1. Fe<sub>3</sub>Bi on top of a-HfO<sub>2</sub>: ML-r2SCAN (remark: a learned potential made the glass; this method failed a lab check) effective work function 4.34 eV